- Mg4Te3S in Pmn21, Mn on Mg's site, in the growth that favours it most: ML-r2SCAN+rVV10 with HSE06 band edges (remark: further charges may be stable) midgap formation energy 0.0 eV
- Al2SnO4 in Ama2, interstitial H: an ML model of the study of a defect (r2SCAN, against HSE06's band edges) (remark: further charges may be stable) defect formation energy (DFE) with EF at the center of the band gap, under defect-favoring growth conditions 1.3 eV